Machine-learning estimates, not calculations

| Formula | Functional | Remark | Result |
|---|---|---|---|
| tetragonal Zr3Te(100)/pyrite-type CuS2(100) | ML-estimated r2SCAN+rVV10 | - | interface separation energy 4.09 J m⁻² |
| rhombohedral AgScO2(0001)/orthorhombic CrSBr(001) | ML-estimated r2SCAN+rVV10 | - | interface separation energy 0.6 J m⁻² |
| Zn(0001)/V-terminated 211 MAX-type V2AlC(0001) interface | ML-estimated r2SCAN+rVV10 | this method has passed no lab check, and failed one on pairs that react | work of interfacial separation per unit area 3.33 J m⁻² |
| Ce(001)/TiAl-terminated antiperovskite-type Ti3AlC(111) interface | ML-estimated r2SCAN+rVV10 | this method has passed no lab check, and failed one on pairs that react | work of interfacial separation per unit area 2.79 J m⁻² |
| cubic La(111)/orthorhombic ThS2(001) | ML-estimated r2SCAN+rVV10 | this method failed a lab check: work of separation | interface separation energy 1.77 J m⁻² |
| I4/mmm NbPd3(001) on R-3 MgTiO3(10-14) | ML-estimated r2SCAN+rVV10 | this method failed a lab check: work of separation | interface separation energy 1.84 J m⁻² |
| I-42d CuInSe2(101) on Amm2 BaTiO3(100) | ML-estimated r2SCAN+rVV10 | - | interface separation energy 0.46 J m⁻² |
| trigonal Ti3O(0001)/hexagonal Pt2Si3(0001) | ML-estimated r2SCAN+rVV10 | - | interface separation energy 4.27 J m⁻² |
| P6/mmm NbB2(10-11) on P63/mmc Tc(10-11) | ML-estimated r2SCAN+rVV10 | - | interface separation energy 4.72 J m⁻² |
| hexagonal Zr5Si3(10-11)/hexagonal Sc5Ge3(10-10) | ML-estimated r2SCAN+rVV10 | - | interface separation energy 2.98 J m⁻² |
| L12 NbIr3(111)/hexagonal Pm(0001) | ML-estimated r2SCAN+rVV10 | - | interface separation energy 3.86 J m⁻² |
| hexagonal Ti(0001)/trigonal Ag2F(01-11) | ML-estimated r2SCAN+rVV10 | - | interface separation energy 4.08 J m⁻² |
| Pnnm Pd2B(010) on P63/mcm Zr5Si3(10-11) | ML-estimated r2SCAN+rVV10 | - | interface separation energy 3.64 J m⁻² |
| Heusler Co2FeSi(100)/monoclinic Al2O3(100) | ML-estimated r2SCAN+rVV10 | this method failed a lab check: work of separation | interface separation energy 1.09 J m⁻² |
| rhombohedral Bi(0001)/cubic TlBr(110) | ML-estimated r2SCAN+rVV10 | this method failed a lab check: work of separation | interface separation energy 0.33 J m⁻² |
| hexagonal NdGa2(10-12)/monoclinic CuAl(11-2) | ML-estimated r2SCAN+rVV10 | - | interface separation energy 2.52 J m⁻² |
| 1:2 ordered perovskite Ba3MgNb2O9(11-20)/cubic NaCl(110) | ML-estimated r2SCAN+rVV10 | - | interface separation energy 0.73 J m⁻² |
| I4/mmm ZrAl3(101) on Fm-3m Cu(110) | ML-estimated r2SCAN+rVV10 | - | interface separation energy 3.46 J m⁻² |
| TiAl(101) on Pb-ended PbTiO3(100) (tetragonal perovskite structure) | ML-estimated r2SCAN+rVV10 | this method failed a lab check: a work of adhesion's change between two substrates | work of interfacial separation per unit area 1.1 J m⁻² |
| rhombohedral NiCl2(0001)/tetragonal HfO2(101) | ML-estimated r2SCAN+rVV10 | - | interface separation energy 0.39 J m⁻² |
| tetragonal Nb4N5(001)/ferroelectric orthorhombic HfO2(100) | ML-estimated r2SCAN+rVV10 | this method failed a lab check: work of separation | interface separation energy 2.72 J m⁻² |
| tetragonal AgLaOS(001)/cubic CuI(100) | ML-estimated r2SCAN+rVV10 | - | interface separation energy 1.23 J m⁻² |